Approximate values from a learned model for known or invented materials (not simulated directly).

[ML-DFT (r2SCAN)] orthorhombic Sc7Si16Mo (Pmm2, no. 25), neutral vacancy on the Si sublattice (VSi), Si-rich limit: energy of formation = 0.45 eV
[ML-r2SCAN+rVV10] tetragonal Sr2MgTi3O9 (strontium magnesium titanium oxide) (P4/mmm, no. 123), neutral vacancy on the O sublattice (VO), O-rich limit: energy of formation = 4.88 eV